Machine-learning estimates, not calculations

Crystal, Theory, Remark, Work per unit area to separate the interface into two free surfaces [J/m²]
Cmcm ScSi(111)/Pnma MoO₃(100) junction, ML-r2SCAN+rVV10, this method failed a lab check: work of separation, 2.5
P6₃/mcm Y₅Ge₃(10-10)/R-3m PtCoO₂(0001) junction, ML-r2SCAN+rVV10, -, 5.4
I4/mcm Mo₂B(001)/Pm-3m ZrIr₃(100) junction, ML-r2SCAN+rVV10, -, 6.8
Pnma SrRuO3(010) on Fd-3m ZnAl2O4(100), ML-r2SCAN+rVV10, this method failed a lab check: work of separation, 2.3
Fm-3m Ag(110)/Fm-3m YN(100) junction, ML-r2SCAN+rVV10, this method failed a lab check: work of separation, 1.1
Pm-3m SrTl(100)/F-43m CdS(110) junction, ML-r2SCAN+rVV10, this method failed a lab check: work of separation, 1.2
I4/mcm Cr5B3(101) on R3m BaTiO3(11-20), ML-r2SCAN+rVV10, this method failed a lab check: work of separation, 2.2
Pm-3m PdCu3(110) on I41/amd MoB(001), ML-r2SCAN+rVV10, -, 3.4
P4/nmm ZrS(001)/P6₃/mcm Zr₅Si₃(10-10) junction, ML-r2SCAN+rVV10, -, 2.2
Fm-3m Co2MnGa(110) on P-6m2 MoP(10-10), ML-r2SCAN+rVV10, -, 3.5
Fd-3m LiZn(111) on I4/m Ti5Te4(110), ML-r2SCAN+rVV10, -, 0.9
I4/m Nb₅Se₄(100)/Fm-3m KBr(100) junction, ML-r2SCAN+rVV10, this method failed a lab check: work of separation, 0.1